{"formula": "Al (111)/SrHfO₃ (001)", "xc": "ML-r²SCAN+rVV10", "remark": "this method failed a lab check", "work of separation [J/m²]": 1.28}
{"formula": "CaLa", "sg": "Fm3̄m", "xc": "ML-DFT-r2SCAN", "plasma frequency [eV]": 2.80}
{"formula": "Hf₃ZrTi₁₂C₁₆", "sg": "R3̄m", "case": "point defect v_{C}⁰, C-rich", "xc": "ML-DFT-r2SCAN", "formation energy [eV]": 0.36}
{"formula": "Pr₈HfSc₃Ru₁₂", "sg": "Cmmm", "xc": "ML-DFT-r2SCAN", "resistivity at 300 K [μΩ cm]": 14.0}